Surrogate-model predictions

ML-estimated r2SCAN+rVV10 run on Pnma ZrGe(010) on C2/m TaSb2(20-1) finished: ideal work of separation = 1.85 J/m^2
ML-estimated r2SCAN+rVV10 run on rock salt-structured LiCl(110) with a La(111) overlayer (remark: this method failed a lab check: a work of adhesion's change between two substrates) finished: ideal work of separation = 0.63 J/m^2